These calculated values have been blurred a little, so none is exact

4H-SiC, As at a site normally held by Si paired with the N_i defect at nearest-neighbour distance by approximate HSE06 (remark: N_i can rearrange into a lower defect) => charge-conserving binding energy for As_Si(+1) + N_i(+1) → As_Si–N_i(+2) -0.63 eV
monoclinic HfO2, N atom occupying an O site paired with Sr in place of one Hf atom by approximate HSE06 (remark: N_O–Sr_Hf(0) has rearranged away from the named sites; the host may rearrange around N_O–Sr_Hf(0)) => binding energy of the pair in charge state 0 1.63 eV
sapphire (Al2O3), Zn replacing an Al atom paired with the Al vacancy by approximate HSE06 (remark: Zn_Al–v_Al(+2) can rearrange into a lower defect; Zn_Al–v_Al can rearrange into a lower defect; v_Al(+3) can rearrange into a lower defect; the host may rearrange around v_Al(+3); v_Al can rearrange into a lower defect) => binding energy with the Fermi level at the valence band's top -0.42 eV
zinc-blende GaAs in F-43m, complex of In at a site normally held by Ga and In at a site normally held by Ga at nearest-neighbour separation by approximate HSE06 => binding energy associated with In_Ga(0) + In_Ga(0) → In_Ga–In_Ga(0) 0.07 eV
monoclinic ZrO2, Nb substituting for Zr paired with interstitial F by approximate HSE06 (remark: Nb_Zr–F_i can rearrange into a lower defect; F_i can rearrange into a lower defect) => reaction energy gain for Nb_Zr(+1) + F_i(-1) → Nb_Zr–F_i(0) 0.24 eV
crystalline InGaZnO4, with Ga and Zn ordered in rows, one Si atom in place of a host Ga atom in the first coordination shell of the F-on-O substitution by approximate HSE06 => stabilization energy of the pair in F_O(+1) + Si_Ga(+1) → F_O–Si_Ga(+2) -0.12 eV
bixbyite In2O3, F_O-V_O pair by approximate HSE06 => stabilization energy of the pair in F_O(+1) + v_O(+1) + e⁻ → F_O–v_O(+1) -0.03 eV
diamond cubic Si in Fd-3m, nearest-neighbour configuration of the H_i defect and the Ga_Si substitutional defect by approximate HSE06 => Fermi-level-dependent binding energy at the conduction band's bottom 0.21 eV
Hf0.5Zr0.5O2 in hafnia's polar orthorhombic form, with Hf and Zr in alternate (001) planes, complex of an Al_Hf substitution and aluminum replacing a hafnium atom by approximate HSE06 => binding energy (positive if they attract) (Fermi level at mid-gap) -0.26 eV
β-Si3N4 in P63/m, B on Si's site next to Mg on Si's site by approximate HSE06 => binding energy (positive if they attract) (B_Si(-1) + Mg_Si(-1) → B_Si–Mg_Si(-2)) 0.34 eV
wurtzite GaN, Cd replacing a Ga atom paired with interstitial H by approximate HSE06 => binding energy (positive if they attract) (Cd_Ga(-1) + H_i(+1) → Cd_Ga–H_i(0)) 1.23 eV
bulk 2H-WSe2, nearest-neighbor pair of an extra, interstitial H atom and Re on the W site by approximate HSE06 (remark: the donor level of Re_W is probably too deep) => binding energy of the complex formed via Re_W(0) + H_i(+1) → Re_W–H_i(+1) 0.88 eV
zircon-type ZrSiO4, single O vacancy directly beside F at a site normally held by O by approximate HSE06 (remark: the host may rearrange around F_O(-1)) => binding energy (positive if they attract) (F_O(-1) + v_O(-1) → F_O–v_O(-2)) 0.53 eV
β-Ga2O3 in C2/m, nearest-neighbour pair of C substituting for O and substitutional Be on the Ga site by approximate HSE06 => binding energy (positive if they attract) (Be_Ga(-1) + C_O(0) → Be_Ga–C_O(-1)) -0.74 eV
Si2N2O in Cmc21, one Al atom in place of a host Si atom paired with F substituting for O at nearest-neighbour distance by approximate HSE06 => complex binding energy with E_F at mid-gap 1.77 eV
hexagonal La2O3 in P-3m1, complex of N substituting for O and Ge occupying one La site at nearest-neighbour separation by approximate HSE06 (remark: the host may rearrange around Ge_La–N_O(-2)) => pair binding energy at total charge -2 0.59 eV
2H-MoS2 in P63/mmc, N on S's site next to O on S's site by approximate HSE06 => energy lowering upon pairing, N_S(-1) + O_S(0) → N_S–O_S(-1) -0.11 eV
quartz (SiO2) in P3221, Mg substituting for Si directly beside a single As atom replacing Si by approximate HSE06 => energy lowering upon pairing, As_Si(+1) + Mg_Si(-2) → As_Si–Mg_Si(-1) 2.9 eV
tetragonal rutile SnO2, single In atom replacing Sn and In at a site normally held by Sn side by side by approximate HSE06 => binding energy at E_F = the conduction band's bottom -0.18 eV
HfSiO4 in I41/amd, hafnium vacancy beside silicon at a hafnium site by approximate HSE06 (remark: the host may rearrange around Si_Hf–v_Hf(+3); the host may rearrange around v_Hf(+2)) => pair binding energy at total charge +3 1.72 eV